# ML estimates for materials that may not exist (not first-principles results)

ML-DFT-HSE06 gives rhombohedral La2Pd4AuAs3 (R-3, No. 148) an estimated energy band gap of 0.0 eV. ML-r²SCAN+rVV10 predicts that CuZn (110) on top of HfSiO4 (100) (remark: this method failed a lab check) has a work of interfacial separation per unit area of 0.8 J/m^2. ML-r²SCAN+rVV10 gives amorphous Li0.72Zn0.28O0.64 (remark: a learned potential made the glass) a formation energy E_f of -1.9 eV atom⁻¹. ML-RPBE predicts that the monoclinic Cs3Zr6Si12TeSe2 (021) surface (Cm, No. 8) has a *OH adsorption energy ΔE from RPBE of -1.0 eV. ML-r²SCAN+rVV10 with HSE06 band edges predicts that the TiS2/1L WSi2N4 junction (remark: this method failed a lab check) has a barrier height Φ_Bn of 2.4 eV. ML-DFT-r2SCAN predicts that B and Sc on each other's sites in ScB2 (P6/mmm) (charge: 0) has a site-exchange energy for two neighboring atoms of 11.5 eV. ML-DFT-r2SCAN gives CsLaNb2O7 (P4/mmm) a heat of formation of -3.1 eV atom⁻¹. ML-DFT-r2SCAN predicts that amorphous La0.39Ta0.37Al0.24O1.87 (remark: a learned potential made the glass) has an energy of formation of -3.3 eV atom⁻¹. ML-r²SCAN with HSE06's shift gives amorphous silicon yttrium oxynitride (Si0.8Y0.2O0.486N0.943) (remark: a learned potential made the glass; this method failed a lab check) an estimated band gap energy by the Tauc method of 4.5 eV. ML-r²SCAN+rVV10 gives monoclinic Y4SnBiSe2 (P2/m, No. 10) a rigidity modulus of 42 GPa. ML-r²SCAN+rVV10 with HSE06 band edges predicts that a vacant tellurium site (VTe) in monoclinic FeTeO3 (P21/m, No. 11) (at the chemical potential limit most favorable to the defect) (remark: further charges may be stable) has a ΔH_f (E_F = E_VBM + E_g/2) of 1.8 eV. ML-r²SCAN with HSE06 band edges gives BeCu/Si (001) (remark: this method failed a lab check) a barrier height Φ_Bn of 0.5 eV. ML-DFT-r2SCAN predicts that monoclinic Fe3Si4Rh15Au8 (P2/m, No. 10) has a bulk modulus K of 199 GPa. ML-r²SCAN+rVV10 with HSE06 band edges gives GeSe (001) on a trigonal La2O3 (0001) substrate a VBO (GeSe relative to La2O3) of 2.2 eV. ML-DFT-r2SCAN gives HgO (P4/mmm) (remark: without LO-TO splitting) a highest Γ-point phonon frequency of 482 cm⁻¹. ML-DFT-r2SCAN gives tetragonal GaAlTeSe (P42/n, No. 86) a high-frequency dielectric constant ε_∞ (r2SCAN) of 6.1.